Machine-learning estimates, not calculations

Task: estimate the ML-predicted r2SCAN+rVV10 result for an Os(0001)/Tl2PtCl6(111) stack (remark: this method failed a lab check: work of separation).
Answer: ideal work of separation (W_sep) 1.1 J/m2

Task: estimate the ML-predicted r2SCAN+rVV10 result for a Cu3Au(110)/Cr5B3(001) stack.
Answer: ideal work of separation (W_sep) 4.04 J/m2

Q: What does ML-predicted r2SCAN+rVV10 give for an Os(0001) coating on Na2O(110) (antifluorite type) (remark: this method failed a lab check: a work of adhesion's change between two substrates)?
A: The separation work is 1.19 J/m2.

Task: estimate the ML-predicted r2SCAN+rVV10 result for Pm-3m Sc3InN(100) on Fd-3m MgRh2O4(100) (remark: this method failed a lab check: work of separation).
Answer: ideal work of separation (W_sep) 6.14 J/m2